Estimated by a model fitted to DFT

Compound; Symmetry; Case; Functional; Result
HfZrO4; -; interstitial Cr atom, q = +3, ordered ferroelectric; ML-estimated HSE06; diffusion barrier 2.45 eV
α-quartz SiO2; P3221; Cu_Si-Mg_Si pair; ML-estimated HSE06; energy gain upon Cu_Si(0) + Mg_Si(0) → Cu_Si–Mg_Si(0) 2.82 eV